# Estimates from a network trained on simulations for real and hypothetical materials

At the ML-r²SCAN+rVV10 level, amorphous Si58B42 oxynitride with 20% N (remark: a learned potential made the glass) shows a formation energy of -2.37 eV/atom.